Surrogate-model predictions

Q: What does estimated HSE06 give for Si occupying one C site immediately neighbouring In at a site normally held by C in 4H-SiC?
A: The binding energy (positive if they attract) (In_C(+2) + Si_C(0) → In_C–Si_C(+2)) is 0.79 eV.

Q: What does ML-predicted HSE06 give for substitutional Na on the Ca site with Cl at a site normally held by F as its nearest neighbour in fluorite CaF2?
A: The binding energy (positive if they attract) (Fermi level at the conduction band's bottom) is 0.47 eV.